Estimates from a network trained on simulations for real and hypothetical materials (not calculations)

Calculations on MoNi4 on ZnO(000-1) with ML-r2SCAN with HSE06 band edges (remark: this method failed a lab check) yield a Schottky barrier Φn of 0.04 eV.
Calculations on C12H20N2O in P21 with ML-r2SCAN, quasi-harmonic to first order yield a mean linear thermal expansion coefficient at 300 K from r2SCAN of 25.7 ppm/K.
Calculations on interstitial O in Cr2CuHgO4 in P63/mmc with ML-r2SCAN with HSE06 band edges (remark: further charges may be stable) yield a charge-state transition level (0/-1) referenced to the VBM of 1.45 eV.
With ML-r2SCAN with HSE06 band edges, we obtain for the NbZn3/aluminum phosphide (001) metal-semiconductor junction (remark: this method failed a lab check) a Schottky barrier Φn of 0.65 eV.
With an ML model of a dielectric-dependent hybrid+SOC, we obtain for a β-Ga2O3/β-AlIn0.25Ga0.75O3 heterostructure (substrate: β-AlGaO3(010)) (remark: this method failed a lab check) a VBO (β-Ga2O3 relative to β-AlIn0.25Ga0.75O3) of 0.06 eV.
Calculations on crystalline W3Ti deposited on a-HfSiO4 with ML-r2SCAN (remark: a learned potential made the glass; this method failed a lab check) yield an effective metal work function of 4.24 eV.
Calculations on a film of ErAuSn(110) on lanthanum scandate (001), lattice match 2 with ML-r2SCAN+rVV10 (remark: this method failed a lab check) yield a work of interfacial separation of 1.81 J/m^2.
With ML-r2SCAN+U, we obtain for Li6Al2CoB4O14 in I4/m a hole mass of 4.7 m_e.
With ML-r2SCAN+rVV10, we obtain for the ML tin monoxide/Cu3Au(111) interface a Wad (unrelaxed) of 1.19 J/m^2.
With ML-r2SCAN+rVV10 with HSE06 band edges, we obtain for monolayer TiS3 on Ir(111) (remark: this method failed a lab check) a Schottky barrier Φn of 0.16 eV.
Calculations on BaGa2I8 in C2/m with ML-r2SCAN+rVV10 yield an estimated energy gap of 2.40 eV.
Calculations on the (103) surface of TaAu2Zn5 in Immm with ML-PBEsol yield a workfunction of 4.55 eV.
With ML-r2SCAN+U, we obtain for MgFe2O4 in Fd-3m (remark: without LO-TO splitting) a highest optical phonon frequency at Γ of 667 cm⁻¹.
Calculations on MgFeCuO6 in P-31c with ML-r2SCAN yield an estimated energy gap of 0.05 eV.
Calculations on SrPt3Ge in P4/nmm with ML-r2SCAN yield a compression modulus of 134 GPa.
Calculations on Cd(0001) on NaF(110) (rock salt structure) with ML-r2SCAN+rVV10 with HSE06 band edges yield a Schottky barrier Φn of 3.22 eV.
Calculations on barium oxyapatite (Ba10O(PO4)6) with ML-r2SCAN+U yield an estimated energy gap of 2.95 eV.
With ML-r2SCAN+rVV10, we obtain for the (0001) face of MgAlB4 in P6/mmm a γ_surf of 1.98 J/m^2.
With ML-r2SCAN, we obtain for K2Mo4WO9 in P4mm a heat of formation of -1.99 eV atom⁻¹.
Calculations on the (110) face of Pt4InBi7 in P-43m with ML-RPBE yield an energy of adsorption of COOH (GGA-RPBE) of -0.19 eV.
With ML-r2SCAN, we obtain for Ba2Ni18As3 in P1 an estimated energy gap of 0.00 eV.
With ML-r2SCAN, we obtain for the (118) face of Sc5Au3 in P4/mmm a workfunction of 3.40 eV.
With ML-r2SCAN, we obtain for Sr3N2 in R-3c (at 300 kelvin) a lattice contribution to thermal conductivity in the isotopically pure limit of 4.2 W m⁻¹ K⁻¹.
With ML-r2SCAN, we obtain for the Mo_Si–Si_Mo double antisite in MoSi2CN3 in R3m (charge: 0) an energy cost of swapping two nearby atoms of 3.08 eV.
With ML-HSE06, we obtain for interstitial F (F(i)) in ZnTiF6 in R-3 (remark: further charges may be stable) a charge-state transition level (+1/0) referenced to the VBM of 1.01 eV.
Calculations on amorphous As5Ge7Te71Se17 with ML-r2SCAN+rVV10 (remark: a learned potential made the glass) yield a mass density ρm of 5.38 g/cm3.
With ML-HSE06, we obtain for Na2PbSnS4 in Pmn21 an estimated energy gap of 2.68 eV.
With ML-r2SCAN, we obtain for BaCaMgSc in C2221 a heat of formation of 0.07 eV atom⁻¹.
Calculations on interstitial F (F(i)) in SrGaF5 in C2/c with ML-HSE06 (remark: further charges may be stable) yield a charge-state transition level (0/-1) referenced to the VBM of 2.29 eV.
Calculations on In0.5Ga0.5Sb/In0.75Al0.25As on In0.4375Ga0.5625Sb(001) with ML-HSE06+SOC (remark: this method failed a lab check) yield a CBO (In0.75Al0.25As relative to In0.5Ga0.5Sb) of -0.44 eV.
Calculations on a film of a-Ti0.9B0.1S1.19N0.51 on 4H-SiC with ML-r2SCAN with hybrid band edges (remark: a learned potential made the glass; this method failed a lab check) yield a conduction band discontinuity (Ti0.9B0.1S1.19N0.51 relative to 4H-SiC) of -0.13 eV.
With ML-HSE06, we obtain for C5H11N3S in Pc an optical permittivity ε_opt of 2.72.